Learned estimates of DFT results for known or invented materials (not first-principles results).

At the ML-r2SCAN meta-GGA level, SrScAg2Ge2 in P-3m1 shows a shear modulus of elasticity of 35.2 GPa.
At the ML-r2SCAN+rVV10 with HSE06 band edges level, the AlF3 (01-12) [R-3c]/ScTaO4 (110) [P2/c] heterojunction shows a valence band discontinuity ΔE_v (positive if higher in AlF3) of -3.18 eV.
According to ML-r2SCAN meta-GGA, ZrRhPN in I4mm has an incompressibility of 216 GPa.
At the ML-r2SCAN meta-GGA level, V5Re2 in C2/m shows a ħω_p of 5.42 eV.